AuBaRbSe3 [C2/m] by ML-r2SCAN + SOC → valence spin splitting coefficient α 0.000 eV Å
Br10Cl11Cs7V4 [I4mm] by ML-r2SCAN+U+rVV10 → hole mass (along c) 9 m_e
Pm-3m LaZn(110) on P63/mmc Zr2InN(0001) by ML-r2SCAN+rVV10 → contact potential -1.4 eV
Br7Mg2O18 [P-1] by ML-PBEsol+U → strongest infrared line 677 cm-1
Cl5KTl4 [Immm] by ML-r2SCAN+rVV10 shifted to the HSE06 gap → onset of direct absorption at 1 per μm 3.5 eV
Li3FeO3 [P21/c] by ML-r2SCAN+rVV10 → hole density of states mass 9 m_e
TiSe (titanium monoselenide) [F-43m] by ML-r2SCAN+rVV10 → mean interband ε2 from 800 to 2500 nm 13
BCuSe2 [I-42d], substitutional beryllium on the boron site, in the growth limit that most favours this defect by ML-r2SCAN with HSE06 band edges (remark: further charges may be stable) → formation energy with Fermi level at valence band top (charge 0) 0.4 eV
AlCGe3Ni4Pt3Sr2 [C2/m] by ML-r²SCAN → daylight through a 10 nm film 31 %
CaNaP [P-62m] by ML-HSE06 → reflectance below the gap 0.19
YPt3W2 [P6/mmm] by ML-r²SCAN → density 16 g/cm³
AlPo6Y3 [Cmc21] by ML-r²SCAN → hole density of states mass 0.7 m_e
FeNiAg2 [P4/mmm] by ML-r²SCAN → width of hyperbolic range 0.00 eV
Cl6CsRbSr2 [R3] by ML-r2SCAN+rVV10 shifted to the HSE06 gap → refractive index at 589 nm (across c) 1.6
Gd3ORb [Pm-3m] by ML-r2SCAN+rVV10 → size of the spin polarisation at Fermi level 0 %
La6P3RhS2 [P-3m1] by ML-r²SCAN → elastic constant (C44) 47 GPa